Surrogate-model predictions

ML-HSE06 predicts that Ta(Hf)-I(O) in ferroelectric orthorhombic hafnium oxide has an Eb for I(O)^{•••} + Ta(Hf)^{•} ⇌ (I(O)–Ta(Hf))^{••••} (> 0 is attractive) of -0.2 eV.